Machine-learning estimates, not calculations

* InGaZnO4 (P2/m), (Mg(Ga)–Si(Zn)) defect complex, an ordered alloy: ML-predicted HSE06 association energy (neutral pair from neutral constituents, energy cost of separating the pair) 3.36 eV
* α-Al2O3, (Li(Al)–Zn(Al)) defect complex: ML-estimated HSE06 association energy ((Li(Al)–Zn(Al))^{•} formed from Li(Al)^{•} + Zn(Al)^{×}, energy cost of separating the pair) 0.43 eV
* wurtzite BeO, (Mg(Be)–S(O)) defect complex: surrogate HSE06 association energy ((Mg(Be)–S(O))^{•••} formed from Mg(Be)^{•} + S(O)^{••}, energy cost of separating the pair) 0.51 eV
* monoclinic HfO2 (P21/c), Br on O's site next to Ti on Hf's site: ML-HSE06 association energy ((Br(O)–Ti(Hf))^{×} formed from Br(O)^{•} + Ti(Hf)′, energy cost of separating the pair) 0.97 eV
* Si, (Cr(i)–O(i)) defect complex: surrogate HSE06 association energy (EF = Ev + Eg/2, energy cost of separating the pair) 0.53 eV
* HfZrO4 (Pc), (Mn(Zr)–Sr(Hf)) defect complex, an ordered alloy: ML-predicted HSE06 association energy ((Mn(Zr)–Sr(Hf))′′′′ formed from Mn(Zr)′′ + Sr(Hf)′′, energy cost of separating the pair) -0.44 eV
* β-Ga2O3, (Al(Ga)–Re(Ga)) defect complex: ML-HSE06 association energy (neutral pair from neutral constituents, energy cost of separating the pair) -0.02 eV
* GaN, (N(Ga)–O(N)) defect complex: surrogate HSE06 association energy (EF = Ev + Eg/2, energy cost of separating the pair) 1.05 eV
* 4H-SiC, complex formed by vanadium replacing Si and vanadium replacing Si: ML-HSE06 association energy ((vanadium(Si)–vanadium(Si))′ formed from vanadium(Si)′ + vanadium(Si)^{×}, energy cost of separating the pair) 0.41 eV
* low quartz (SiO2), (Be(Si)–S(O)) defect complex: surrogate HSE06 association energy ((Be(Si)–S(O))^{••} formed from Be(Si)^{•} + S(O)^{•}, energy cost of separating the pair) 6.13 eV
* AlN, (S(N)–Sn(Al)) defect complex: surrogate HSE06 association energy ((S(N)–Sn(Al))^{×} formed from S(N)^{•} + Sn(Al)′, energy cost of separating the pair) 1.12 eV
* 2H-WS2 (P63/mmc), complex formed by Mg replacing W and vanadium at an interstitial site: surrogate HSE06 association energy (n-type limit, EF = Ec, energy cost of separating the pair) 2.01 eV
* GaAs, (Ag(Ga)–Mg(Ga)) defect complex: ML-predicted HSE06 association energy ((Ag(Ga)–Mg(Ga))′′′ formed from Ag(Ga)′′ + Mg(Ga)′, energy cost of separating the pair) -0.55 eV
* tetragonal SrTiO3, (Cd(Sr)–P(O)) defect complex: ML-estimated HSE06 association energy ((Cd(Sr)–P(O))^{•••••} formed from Cd(Sr)^{×} + P(O)^{•••••}, energy cost of separating the pair) 0.95 eV
* monoclinic ZrO2 (P21/c), (Fe(Zr)–Hf(Zr)) defect complex: estimated HSE06 association energy ((Fe(Zr)–Hf(Zr))^{×} formed from Fe(Zr)^{×} + Hf(Zr)^{×}, energy cost of separating the pair) 0.03 eV
* CdTe, (Ca(Cd)–Cd(i)) defect complex: ML-estimated HSE06 association energy ((Ca(Cd)–Cd(i))^{×} formed from Ca(Cd)^{×} + Cd(i)^{×}, energy cost of separating the pair) 0.19 eV
* GaSb, (V(Sb)–Li(i)) defect complex: ML-predicted HSE06 association energy (neutral pair from neutral constituents, energy cost of separating the pair) 1.26 eV